Rough figures, taken from calculations and perturbed at random

According to approximate HSE06 hybrid DFT, the Sb–O complex (Sb<sub>Si</sub>–O<sub>i</sub>) in c-Si has a binding energy E<sub>b</sub> (> 0 is attractive) for Sb<sub>Si</sub> (q = +1) + O<sub>i</sub> (q = 0) -> (Sb<sub>Si</sub>–O<sub>i</sub>) (q = +1) of -0.06 eV.
At the approximate HSE06 hybrid DFT level, the N–Si complex (N<sub>O</sub>–Si<sub>Hf</sub>) in monoclinic HfO<sub>2</sub> shows a binding energy E<sub>b</sub> (> 0 is attractive) for neutral pair from neutral constituents of 1 eV.
At the approximate HSE06 hybrid DFT level, Si on Ga's site next to Si on Ga's site in InGaZnO4 (P2/m) (an ordered alloy) shows a binding energy E<sub>b</sub> (> 0 is attractive) for neutral pair from neutral constituents of -0.23 eV.
According to approximate HSE06 hybrid DFT, the Ga–Ge complex (Ga<sub>Si</sub>–Ge<sub>Si</sub>) in quartz (SiO<sub>2</sub>) (P3<sub>2</sub>21) has a binding energy E<sub>b</sub> (> 0 is attractive) for neutral pair from neutral constituents of -0.17 eV.
According to approximate HSE06 hybrid DFT, the Hf–S complex (Hf<sub>Ga</sub>–S<sub>O</sub>) in β-Ga<sub>2</sub>O<sub>3</sub> has a binding energy E<sub>b</sub> (> 0 is attractive) for E<sub>F</sub> at midgap of -0.5 eV.
At the approximate HSE06 hybrid DFT level, the Ca–Zr complex (Ca<sub>Al</sub>–Zr<sub>Al</sub>) in α-Al<sub>2</sub>O<sub>3</sub> shows a binding energy E<sub>b</sub> (> 0 is attractive) for Ca<sub>Al</sub> (q = -1) + Zr<sub>Al</sub> (q = +1) -> (Ca<sub>Al</sub>–Zr<sub>Al</sub>) (q = 0) of 0.82 eV.